formula, space group, system, functional, remark, result
Ba₅Ge₃Cl, I4/mcm, -, ML-r2SCAN, -, formation energy -1.10 eV/atom
Ag₂ReF₆, P1̄, -, ML-r2SCAN, -, m_e* 3.3 mₑ
BaCa₂MgTi₂O₈, P3̄, N substitutional on O (NO), ML-HSE06, further charges may be stable, donor level (+1/0) above E_v 1.67 eV
interface between crystalline CoV and amorphous ZrO₂, -, -, ML-r2SCAN, a learned potential made the glass; this method failed a lab check, effective work function of the metal on the dielectric 3.95 eV
hexagonal MoTe₂(0001)/monoclinic BiVO₄(010) stack, -, -, ML-r2SCAN+rVV10 with HSE06 band edges, -, hole barrier from MoTe₂ into BiVO₄ 2.34 eV
"interface of In₀.₅₆₂₅Ga₀.₄₃₇₅As₀.₅Sb₀.₅ with AlSb, pseudomorphic on InP(001)", -, -, ML-HSE06+SOC, this method failed a lab check, hole barrier from In₀.₅₆₂₅Ga₀.₄₃₇₅As₀.₅Sb₀.₅ into AlSb 0.16 eV
K6Ir2O9, P21/c, "(001) surface, from the bulk band edges", ML-r2SCAN, -, E_vac − E_VBM 3.29 eV
Cs₃W₁₅Te₁₇(101̄0), P6₃/m, -, ML-r2SCAN, -, r²SCAN adsorption energy of N 0.90 eV
ML α-In₂Se₃ (tetrahedral In down) in contact with Td-WTe₂, -, -, ML-r2SCAN+rVV10, -, work of adhesion W_adh for rigid separation 0.24 J/m^2
"amorphous LuTeON (22.2 at.% Lu, 19.7 at.% Te, 29.1 at.% O and 29.1 at.% N)", -, -, ML-r2SCAN+rVV10, a learned potential made the glass, gravimetric density 7.33 g/cm³
Ir₂Si(010)/La₂O₂Te(102) Schottky contact, -, -, ML-r2SCAN+rVV10 with HSE06 band edges, this method failed a lab check, n-type Schottky barrier height 1.88 eV
"amorphous silicon titanium aluminum oxide (Ti/(Si+Ti+Al) = 0.29, Al/(Si+Ti+Al) = 0.18)", -, -, ML-r2SCAN, a learned potential made the glass, energy of formation per atom -2.98 eV/atom